Estimates from a network trained on simulations for materials that may not exist (not calculations)

ML-DFT-r2SCAN gives K2NaTiOF5 in I4mm a valence-band hole effective mass of 6 m0.